Rough figures, taken from calculations and perturbed at random

| Crystal | Symmetry | System | Functional | Result |
|---|---|---|---|---|
| bixbyite In2O3 | - | missing O atom beside a Zr atom occupying an In site | approximate HSE06 | transition level for +2/+1 relative to the VBM 2.73 eV |
| diamond cubic Si | Fd-3m | nearest-neighbor pair of an extra, interstitial chlorine atom and arsenic at a silicon site | approximate HSE06 | transition level for +2/0 relative to the VBM 0.28 eV |
| wurtzite AlN | - | manganese at an aluminum site | approximate HSE06 | position of the 0/-1 level above the VBM 2.56 eV |
| 4H-SiC | P63mc | As-on-Si substitution in the first coordination shell of the Cl_C substitutional defect | approximate HSE06 | (+2/+1) level measured from the valence band maximum 2.52 eV |